Rough figures, taken from calculations and perturbed at random

| Compound | System | Method | Migration barrier (in all three dimensions) [eV] |
|---|---|---|---|
| Nb | diffusion of the Al_Nb-v_Nb complex | approximate r2SCAN | 1.13 |